Values estimated by a neural network for real and hypothetical materials.

crystal, functional, remark, barrier height Φ_Bn [eV]
film of cubic PrB₆(111) on chalcopyrite AgInTe₂(110), ML-r2SCAN+rVV10 with HSE06 band edges, this method failed a lab check; 4f levels left out, 0.10
film of orthorhombic PtSi(100) on cubic ZnGa₂O₄(100), ML-r2SCAN+rVV10 with HSE06 band edges, this method failed a lab check, 0.75
film of rutile IrO₂(101) on hexagonal AlN(101̄0), ML-r2SCAN+rVV10 with HSE06 band edges, this method failed a lab check, 3.66
film of fcc Al(111) on trigonal BiPO₄(101̄0), ML-r2SCAN+rVV10 with HSE06 band edges, this method failed a lab check, 1.48
"film of tetragonal NbTe₄(100) on tetragonal NaMgAs(101), lattice match 3", ML-r2SCAN+rVV10 with HSE06 band edges, this method failed a lab check, 1.53
film of hexagonal Zr(0001) on monoclinic SrNb₂O₆(010), ML-r2SCAN+rVV10 with HSE06 band edges, this method failed a lab check, 0.29
P6322 Ni3N(10-11) on Pm-3m Ca3BiP(110), ML-r2SCAN+rVV10 with HSE06 band edges, this method failed a lab check, 0.56
film of cubic TiC(100) on tetragonal ZnCN₂(110), ML-r2SCAN+rVV10 with HSE06 band edges, this method failed a lab check, 3.00